Estimates, from a fitted model

For each compound: ML-estimated band-gap energy [eV]; ML-estimated high-frequency permittivity
F2 | 6.13, 2.24
Ba3Al2TeO9 | 4.02, 3.64
Ga0.82In0.18Se | 1.91, 7.5
Na0.84Al0.16O2 | 3.62, 2.23
Li5.95Ca1.05Sn2 | 0.79, 12.1
MgO10P2Te2 [P-1, triclinic] | 4.56, 3.55
AgH3O6Sn2 | 3.13, 3.49
BiSbS3 | 1.32, 12.7